Estimates for ideal, clean interfaces

## Pm-3n Mo3Si(100) on Fm-3m TiN(100)
surrogate r²SCAN+rVV10 results
work of interfacial separation: 2.4 J m⁻²

## ErAs(100) (Fm-3m)/SrZnO2(001) (Pnma) junction
surrogate r²SCAN+rVV10 results
remark: this method failed a lab check: work of separation
work of interfacial separation: 1.3 J m⁻²